Within ML-r²SCAN+rVV10, Ti(0001) on NbN(001) (rock salt structure) (remark: this method failed a lab check) is found to have a work of separation of 3.81 J/m².
Within ML-r²SCAN+rVV10 with HSE06 band edges, monolayer PdS2 on CoSi2(111) (remark: this method failed a lab check) is found to have an electron barrier of 0.76 eV.